Estimates, from a fitted model

Table. ML-estimated band gap [eV].
Cs3GaP1.96Sb0.04 | 1.4
In₀.₄₁Ga₁.₅₉HgSe₄ (#82) | 1.9
Sr₂CoCu₂P₃O₁₃ | 2.6
NbTl₃O₄ | 3.0
Sr2MnN2.7As0.3 | 1.0
CuZn₂CaI₂O₃ | 3.0
Rb₄.₅Tl₀.₅Te₃ | 1.7
Li5AgBi2Te2S10 | 1.3
Ag₂Ga₁.₄In₀.₆Te₃Se | 1.2
BaCo₂Zr₂O₈ | 1.9
GaNbO₂.₁₂S₁.₈₈ | 2.6
Cs2MgGeTe4 | 1.4
RbErZnTe₃ | 1.8
SrTiSi0.8Ge1.2O7 | 3.9
AgHoTe₀.₂Se₁.₈ | 1.6
K₂NdSe₁₀ | 1.6
Y₂GaCoO₆ | 2.4
Ag2CaGeTe4 | 0.8
BaCu₂OSe₄ | 1.2
BaSr₂MnO₅ | 1.9
Ti2NiO5 | 2.4
CrBSe3 | 1.0
KIn5S6 | 2.2
Dy₄TmAl₃Se₁₂ | 1.9
Li0.0528Cu0.8272Ag0.1InTe2 | 1.0
Fe₀.₀₄₈₅Pt₀.₉₂₁₅S₂ | 0.9
NaP15 | 1.6
Hf₀.₀₁Zr₀.₉₉O₂ (#137) | 5.5
Sc₂HfS₅ | 1.7
RbZrAgS₃ | 1.8
P₄Ge₃ (#159) | 1.3
Ba₄SnIn₄Se₁₂ | 2.1